Estimated by a model fitted to DFT

estimated HSE06 gives the Cr_i-Cu_i complex in diamond cubic Si [Fd-3m] a binding energy for all-neutral constituents of 0.66 eV.